Approximate values from a learned model for possibly hypothetical materials (not simulated directly).

We ran ML-DFT-r2SCAN on K₈Sc₄Al₃In intermetallic (space group Immm, #71) and found that its plasma frequency is 1.39 eV.
When FeCo₃Sn₄ intermetallic (space group P6̄2m, #189) is calculated with ML-DFT-r2SCAN, the plasma frequency is 2.90 eV.
When MgTiTa intermetallic (space group P4/nmm, #129) is calculated with ML-DFT-r2SCAN, the plasma frequency is 3.56 eV.
We ran ML-DFT-r2SCAN on Sc₆MgGe₂Se₃ (space group C2/m, #12) and found that its plasma frequency is 2.64 eV.